Neural-network predictions for real and hypothetical materials (not simulated directly):

We ran ML-r2SCAN+rVV10 shifted to the HSE06 gap on NaRbTe in P4/nmm, #129 and found that its refractive index at 589 nm (along c) is 2.17.
When VCoNiAgF12 in P1 is calculated with ML-r2SCAN+U shifted to the HSE06 gap, the refractive index at 589 nm (along c) is 1.95.
When ordered Mg0.5Zn0.5Te0.5S0.5 in R3m, #160 is calculated with ML-r2SCAN+rVV10 shifted to the HSE06 gap, the refractive index at 589 nm (along c) is 2.50.
We ran ML-r2SCAN+U shifted to the HSE06 gap on GeO3Ti in R-3, #148 and found that its refractive index at 589 nm (along c) is 2.41.
When Li2MgTiS4 in I-4m2 is calculated with ML-r2SCAN shifted to the HSE06 gap, the refractive index at 589 nm (along c) is 3.25.
When Li4Ti6VN11 in P21/c is calculated with ML-r2SCAN shifted to the HSE06 gap, the refractive index at 589 nm (along c) is 3.72.
We ran ML-r2SCAN shifted to the HSE06 gap on YRuH5 in Cmcm and found that its refractive index at 589 nm (along c) is 3.21.
We ran ML-r2SCAN shifted to the HSE06 gap on LiIn(SO4)2 in P-3m1 and found that its refractive index at 589 nm (along c) is 1.64.
We ran ML-r2SCAN+rVV10 shifted to the HSE06 gap on Ag4Br16Cd7GeI4 in C2/m, #12 and found that its refractive index at 589 nm (along c) is 2.25.
When Na4O4PdPt in P21, #4 is calculated with ML-r2SCAN+rVV10 shifted to the HSE06 gap, the refractive index at 589 nm (along c) is 2.25.
When CdLi2S4Si in P21/m, #11 is calculated with ML-r2SCAN shifted to the HSE06 gap, the refractive index at 589 nm (along c) is 2.18.
We ran ML-r2SCAN+U shifted to the HSE06 gap on AsWO4 in P21/c and found that its refractive index at 589 nm (along c) is 2.33.